Provenance: each value below was estimated by a machine-learned model emulating the named method, and none was calculated or measured. Some random noise has been added.

For the interfacial dopant segregation energy for the Pt_i defect at the plane of contact between ScSi (CrB type) and Si(111) (remark: an idealized interface), the ML-r2SCAN value is -2.46 eV.
With exchange and correlation described by ML-HSE06, the neutral binding energy (referenced to the two isolated neutral defects, positive if pairing is favoured) for Mn on the Ge sublattice and an empty Ge lattice site side by side in rutile GeO2 is about 2.51 eV.
For a system consisting of an interstitial Na atom directly beside one Cl atom in place of a host Se atom in bulk 2H-WSe2, the ML-HSE06 neutral-state binding energy is 0.7 eV.
Using ML-HSE06, we find that the neutral-state binding energy for a pair of adjacent defects in GeO2 (P3121) comprising the W_i defect and one B atom in an interstitial position is 1.0 eV.
The predicted pairwise binding energy for a substitutional Zr atom immediately neighbouring substitutional Br in silicon (remark: all defects neutral), using ML-HSE06, is 2.49 eV.
Modelling the 1NN complex of La on a host lattice site with the Zn-on-Ge substitution in germanium (remark: all defects neutral) with ML-HSE06, one finds that the pairwise binding energy is 1.36 eV.
The segregation energy per dopant atom that ML-r2SCAN assigns to an interstitial Zn atom at the Si(111) face beneath a layer of ZrGe (FeB type) (remark: an idealized interface) is about -2.2 eV.
Estimated defect binding energy (pair and separate parts all uncharged, positive means bound) for the first-neighbour pair formed by the Sr-on-Si substitution and an interstitial Sc atom in SiGe (F-43m) (ML-HSE06): 3.19 eV.
At the ML-HSE06 level, the neutral complex binding energy for the Sb_In substitutional defect and a single Cu atom replacing In on neighbouring sites in In0.5Ga0.5As, with In and Ga in alternate (001) planes (the real alloy is mostly random) is about 1.6 eV.
Applied to a single H interstitial at the buried interface of La (fcc)-covered Si(110) (remark: an idealized interface), ML-r2SCAN gives the segregation energy as about -2.0 eV.
Our ML-HSE06 estimate of the pair binding energy (neutral charge states, negative if unbound) for the nearest-neighbour configuration of a single Co interstitial and Au occupying one Si site in SiGe (F-43m) is 1.3 eV.
With the ML-r2SCAN functional, the dopant segregation energy for the O_i defect placed at the amorphous La2O3-on-Si(001) interface (remark: an idealized interface; a learned potential made the glass) works out to -1.3 eV.
The entry for one O atom in an interstitial position at the plane of contact between LaGe and SiGe(110) (remark: an idealized interface) records the ML-r2SCAN segregation energy (best interface site versus semiconductor bulk, negative values favour pile-up) as -3.9 eV.
If you need the interfacial segregation energy for the Mg-on-Si substitution at the boundary between Si(001) and a film of Cr (bcc) (remark: an idealized interface), ML-r2SCAN gives -2.8 eV.
We report the ML-HSE06 binding energy (separated minus paired, all defects neutral) for one P atom in place of a host S atom as a nearest neighbour of the Pd_W substitutional defect in monolayer WS2 as 1.05 eV.
